Machine-learning estimates, not calculations

Formula, Method, Remark, Result
β-Mo2N (001)/L12 NbIr3 (110) stack, ML-estimated r2SCAN+rVV10, -, ideal work of separation (W_sep) 4.2 J/m^2
L12 HfIr3 (110)/β-Mo2N (001) stack, ML-estimated r2SCAN+rVV10, -, ideal work of separation (W_sep) 4.3 J/m^2
cubic HfW2 (110)/orthorhombic V6Si5 (011) stack, ML-estimated r2SCAN+rVV10, -, ideal work of separation (W_sep) 4.7 J/m^2
bcc V (100)/orthorhombic TaNi3 (001) stack, ML-estimated r2SCAN+rVV10, -, ideal work of separation (W_sep) 4.6 J/m^2
Fm-3m Li2O(111) on Pna21 BiInO3(010), ML-estimated r2SCAN+rVV10, -, ideal work of separation (W_sep) 0.7 J/m^2
P-62m Pt2Ge(11-21) on Pnma NiSi(111), ML-estimated r2SCAN+rVV10, -, ideal work of separation (W_sep) 3.2 J/m^2
P42/nmc HfO2(001) on R3m Sb2TeSe2(0001), ML-estimated r2SCAN+rVV10, -, ideal work of separation (W_sep) 0.3 J/m^2
tetragonal W5Si3 (110)/columbite MgNb2O6 (010) stack, ML-estimated r2SCAN+rVV10, this method failed a lab check: work of separation, ideal work of separation (W_sep) 1.9 J/m^2
hexagonal ZnS (10-10) [4H polytype]/monoclinic YTaO4 (001) stack, ML-estimated r2SCAN+rVV10, -, ideal work of separation (W_sep) 0.6 J/m^2
tetragonal TiSb2 (112)/fcc Pd (100) stack, ML-estimated r2SCAN+rVV10, -, ideal work of separation (W_sep) 3.4 J/m^2
hexagonal Nb3Se4 (10-10)/hexagonal Co (10-10) stack, ML-estimated r2SCAN+rVV10, -, ideal work of separation (W_sep) 1.7 J/m^2
CsCl-type ThTe (110)/L21 Co2FeGa (100) stack, ML-estimated r2SCAN+rVV10, -, ideal work of separation (W_sep) 3 J/m^2
fcc Cu (111)/B1 KI (110) stack, ML-estimated r2SCAN+rVV10, this method failed a lab check: work of separation, ideal work of separation (W_sep) 0.4 J/m^2
fcc Au (100)/tetragonal NbAs (103) stack, ML-estimated r2SCAN+rVV10, -, ideal work of separation (W_sep) 1.9 J/m^2
Cmcm NiB(010) on P6/mmm ScB2(11-20), ML-estimated r2SCAN+rVV10, -, ideal work of separation (W_sep) 3.3 J/m^2
cubic NaF (100)/tetragonal AgLaOS (001) stack, ML-estimated r2SCAN+rVV10, -, ideal work of separation (W_sep) 0.5 J/m^2
Cmcm Nb2B3(010) on P-6m2 WN(10-10), ML-estimated r2SCAN+rVV10, -, ideal work of separation (W_sep) 3.6 J/m^2
AlB2-type ThNi2 (10-10)/trigonal Ta2C (01-11) stack, ML-estimated r2SCAN+rVV10, -, ideal work of separation (W_sep) 4.1 J/m^2
zircon-type TbAsO4 (100)/half-Heusler YPtSb (110) stack, ML-estimated r2SCAN+rVV10, -, ideal work of separation (W_sep) 1.4 J/m^2
Fe (110)/Ta2C (01−11) interface, ML-estimated r2SCAN+rVV10, "this method has passed no lab check, and failed one on pairs that react", separation work 4.3 J/m^2
NaCl-type HoS (100)/hexagonal WN (10-12) stack, ML-estimated r2SCAN+rVV10, -, ideal work of separation (W_sep) 2.6 J/m^2
hexagonal VP (10-10)/cubic YH2 (111) stack, ML-estimated r2SCAN+rVV10, -, ideal work of separation (W_sep) 1.8 J/m^2
cubic PrB6 (111)/B2 ErMg (111) stack, ML-estimated r2SCAN+rVV10, -, ideal work of separation (W_sep) 2.3 J/m^2
hexagonal NbAu2 (10-10)/cubic Mo3Ge (100) stack, ML-estimated r2SCAN+rVV10, -, ideal work of separation (W_sep) 5.1 J/m^2
cubic MnS (100)/rhombohedral Ge4As2Te7 (0001) stack, ML-estimated r2SCAN+rVV10, -, ideal work of separation (W_sep) 0.4 J/m^2
tetragonal Nb3Si (100)/bcc Mo (100) stack, ML-estimated r2SCAN+rVV10, -, ideal work of separation (W_sep) 4.8 J/m^2
tetragonal LaOBr (001)/tetragonal CuGaTe2 (110) stack, ML-estimated r2SCAN+rVV10, -, ideal work of separation (W_sep) 0.2 J/m^2
Pnma PtSi(011) on P42/m La2Pd2O5(100), ML-estimated r2SCAN+rVV10, this method failed a lab check: work of separation, ideal work of separation (W_sep) 2 J/m^2
cubic CoSi2 (111)/WC-type ZrTe (11-20) stack, ML-estimated r2SCAN+rVV10, -, ideal work of separation (W_sep) 2.2 J/m^2
cubic Sr3SnO (100)/hexagonal Ru (10-11) stack, ML-estimated r2SCAN+rVV10, -, ideal work of separation (W_sep) 2.4 J/m^2
4H-CdBr2 (0001) [4H polytype]/CaFe2O4-type SrY2O4 (100) stack, ML-estimated r2SCAN+rVV10, -, ideal work of separation (W_sep) 0.3 J/m^2
trigonal MgBe2N2 (10-11)/orthorhombic BaTiO3 (010) stack, ML-estimated r2SCAN+rVV10, -, ideal work of separation (W_sep) 0.8 J/m^2